ML-r2SCAN+rVV10 gives Pt35SiS36 (space group Pmm2) a Tr(κ_L)/3 of the isotopically pure material at 300 K (BTE, r2SCAN functional) of 31.4 W/m·K.
ML-r²SCAN gives SmBS3 (space group Pna2_1) (remark: 4f levels left out) an estimated band gap of 2.74 eV.
ML-r²SCAN predicts that a dilute Ga solute in Ge (space group I41/amd) has an enthalpy of solution from the pure element of 0.08 eV.
ML-r²SCAN gives Y2Si2Ag2Pd (space group C2/m) a plasma frequency of 3.42 eV.
ML-r²SCAN predicts that the a-SiO2/a-HfO2 interface with Tl–La oxide interlayer (cation ratio 75:25) (remark: a learned potential made the glass; this method failed a lab check; the HfO2 is largely crystalline) has a threshold-voltage change (ΔV_TH) of -1.061 V.
ML-r²SCAN gives Y16Hf4Al5Ga15 (space group R-3m) a plasma frequency of 1.64 eV.
ML-r²SCAN gives a TiNi2Ga contact to InAlAs2(110) an energy per unit interface area of 0.75 J m⁻².
ML-r2SCAN+rVV10 gives Zn0.67Ga0.23Ge0.1Ox glass (remark: a learned potential made the glass) an elastic modulus of 90 GPa.
ML-r2SCAN+rVV10 gives Hf(0001) on Ti-terminated tetragonal perovskite-type PbTiO3(100) (remark: this method failed a lab check) a work of separation W_sep of 2.92 J m⁻².
ML-r²SCAN gives a (116) slab of Y3Bi2Sn2Sb (space group I-4m2) a WF of 4.09 eV.
ML-r²SCAN gives TaZrSi (space group Ima2) a shear modulus μ of 105 GPa.
ML-r²SCAN gives CrO3 (space group P21) an estimated band gap of 2.28 eV.
an ML model of a dielectric-dependent hybrid + spin-orbit coupling gives the junction between KSb0.75Ta0.25O3 and KSb0.5Ta0.5O3 grown on AgNbO3(001) (remark: this method failed a lab check) a conduction band step from KTa0.25Sb0.75O3 to KTa0.5Sb0.5O3 of 1.97 eV.
ML-r²SCAN gives FeCoAs2P2 (space group C2/m) a direction-averaged coefficient of linear thermal expansion (CLTE) at 300 K of 7.6 ppm/°C.
ML-r2SCAN+rVV10 with HSE06 band edges gives a Li_Cd center in CdS (space group P6_3mc) (remark: further charges may be stable) an ε(0/-) − E_v of 0.27 eV.
ML-r2SCAN+rVV10 predicts that R-3 Mo3Te4(11-20) on Pmc21 AlGaN2(100) [wurtzite (11-20)] (remark: this method failed a lab check) has a work of separation W_sep of 0.66 J m⁻².
ML-r2SCAN+rVV10 predicts that MgCdTe2 (space group P-3m1) has a hole effective mass m_p* of 0.56 m₀.
ML-GGA-PBEsol gives Pd2Cd3 (space group C2/m) an estimated band gap of 0.00 eV.
ML-r²SCAN gives a dilute Ti solute in Cr (space group Im-3m) an enthalpy of solution from the pure element of 0.39 eV.
ML-r2SCAN+rVV10 predicts that SrSn3Te4 (space group P4/mmm) has a conduction-band effective mass of 0.159 m₀.
ML-r²SCAN predicts that a (210) slab of LuCo3 (space group Pm-3m) has a WF of 3.62 eV.
ML-r2SCAN with hybrid band edges, after melting in r2SCAN gives amorphous Sc2O3 on Si (remark: this method failed a lab check) a conduction-band offset ΔE_c (Sc2O3 relative to Si) of 1.51 eV.
ML-r2SCAN with HSE06's shift gives amorphous Ge31In30Te25Se14 (remark: a learned potential made the glass; this method failed a lab check) an estimated Tauc band gap of 0.31 eV.
ML-r2SCAN+rVV10, without spin-orbit coupling, averaged at 300 K, over all directions predicts that KH2C2Se2O2 (space group P2_1/c) has an avg. m_h* of 1.73 m₀.